Estimates, from a fitted model

For each compound: ML-estimated band gap [electron volts]; ML-estimated formation energy [eV atom⁻¹]; ML-estimated Young modulus [GPa]; ML-estimated bulk modulus [GPa]; ML-estimated indentation hardness [GPa]
Be2FGa2KO6Sr is 5.5 -2.77 122 88 6.8
Al3Cr0.06P0.94O7 is 6.2 -3.17 227 170 13.0
AsClGa6S5 is 2.5 -0.92 57 42.8 2.99
NdAsS4 is 2.4 -1.06 47.9 42.0 2.19
B0.7Ga0.3As is 1.7 -0.14 205 114 13.4
Cd3N2 is 0.41 0.25 106 112 3.73
Sr1.008Mg0.984Fe0.001Al0.004In0.003C2O6 is 5.9 -2.42 102 86 3.75
Ba3La3O14Zn6 is 3.9 -2.67 132 107 6.1
SnCl1.8Br0.2 is 3.7 -1.10 24.1 24.7 0.490
CsYb(TeO4)2 is 3.4 -1.96 96 70 6.2
HfS1.84Se0.16 is 1.7 -1.74 66 40.5 2.80
MnNb2Pb3S9 is 1.1 -0.85 60 48.2 1.97
Pb2Se0.99S0.01O4Cl2 is 3.7 -1.15 33.5 34.0 0.94
InLiSSe is 3.1 -1.04 41.4 38.5 1.76
MoO5Sr2 is 3.5 -2.81 99 70 4.45
Li2O7Ti3 is 3.6 -3.10 171 122 6.7